Surrogate-model predictions

Within ML-predicted r²SCAN+rVV10, hexagonal Sc5Si3(0001) covered by cubic MgAu(110) is found to have an interfacial work of separation of 2.13 J m⁻².
orthorhombic Na2PtO2(001) covered by trirutile MgTa2O6(100) was studied in ML-predicted r²SCAN+rVV10, where its interfacial work of separation equals 1.41 J m⁻².
Within ML-predicted r²SCAN+rVV10, P4/mmm MnIr(110) on I4/mcm Ir3Si(001) is found to have an interfacial work of separation of 5.85 J m⁻².
Within ML-predicted r²SCAN+rVV10, P6/mmm MgB2(10-10) on P63/mmc NiAs(10-10) is found to have an interfacial work of separation of 1.8 J m⁻².
rutile RuO2(100) covered by hexagonal SrPd5(10-10) was studied in ML-predicted r²SCAN+rVV10, where its interfacial work of separation equals 2.36 J m⁻².
tetragonal MgAs4(101) covered by CsCl-type TlCl(100) was studied in ML-predicted r²SCAN+rVV10, where its interfacial work of separation equals 0.46 J m⁻².
CaFe2O4-type SrIn2O4(001) covered by tetragonal SnO2(100) was studied in ML-predicted r²SCAN+rVV10, where its interfacial work of separation equals 1.83 J m⁻².
Within ML-predicted r²SCAN+rVV10, β-WP2(010) covered by cubic YbHg(100) is found to have an interfacial work of separation of 2.62 J m⁻².